BaAl3InCu4TeS8 in Cc was studied in ML-DFT (r2SCAN), where its hole mass equals 1.8 m_e.

ZnBe2S3 in Cc was studied in ML-HSE06 with spin-orbit coupling where it matters, averaged at 300 K, over all directions, where its mean hole mass in HSE06 equals 0.7 mₑ.

Within ML-DFT (r2SCAN), YIn2AlS6 in C2/c is found to have a hole mass of 1.4 m_e.

SrSc2Te4 in Cmcm was studied in ML-r²SCAN+rVV10, where its hole mass equals 0.5 m_e.

Na3CaFe2(PO4)3 in P-1 was studied in ML-r²SCAN+U, where its hole mass equals 28 m_e.

Within ML-r²SCAN+U, BaSrCu12O8 in P3121 is found to have a hole mass of 5 m_e.

Within ML-r²SCAN+U, Y3V(PO4)4 in Pm is found to have a hole mass of 14 m_e.

SrPbHfPtO6 in F-43m was studied in ML-r²SCAN, averaged at 300 K, over all directions, where its mean hole mass equals 1.7 mₑ.

Within ML-r²SCAN+rVV10, NaReH2Cl8 in P-1 is found to have a hole mass of 6 m_e.

Mg4Sc5In3S16 in P1 was studied in ML-r²SCAN+rVV10, where its hole mass equals 1.6 m_e.

Within ML-DFT (r2SCAN), Tl2SrPaF8 in Pmmm is found to have a hole mass of 48 m_e.

Within ML-DFT (r2SCAN), RbNaIn2O4 in R-3m is found to have a hole mass of 4 m_e.

CuNi2O3 in C2/m was studied in ML-r²SCAN+U, where its hole mass equals 2.0 m_e.

Li6Eu(BO3)3 in P21/c was studied in ML-DFT (r2SCAN), where its hole mass equals 9 m_e.

Within ML-r²SCAN+rVV10, VCl3·6H2O in R-3c is found to have a hole mass of 16 m_e.

Na2OsF7 in P-1 was studied in ML-DFT (r2SCAN), where its hole mass equals 26 m_e.

Within ML-r²SCAN+rVV10, Ca2BiGaTe5 in Cmc21 is found to have a hole mass of 0.6 m_e.

Within an ML model of a calculation of effective masses (r²SCAN on HSE06's structure, without spin-orbit coupling), Pt31GeS32 in Amm2 is found to have a mean hole mass of 1.1 mₑ.

Na4IrSnO6 in C2 was studied in ML-r²SCAN+U, where its hole mass equals 5 m_e.

Within ML-DFT (r2SCAN), Li2BiPuSe4 in Aem2 is found to have a hole mass of 4 m_e.

Within ML-DFT (r2SCAN), Mg3OF4 in Cc is found to have a hole mass of 9 m_e.

Within ML-DFT (r2SCAN), CaTiWO6 in P-31c is found to have a hole mass of 4 m_e.

K2NiSe2 in Immm was studied in ML-r²SCAN+rVV10, where its hole mass equals 2.1 m_e.

Fr2TlMoBr6 in P21/c was studied in ML-r²SCAN+U, where its hole mass equals 1.5 m_e.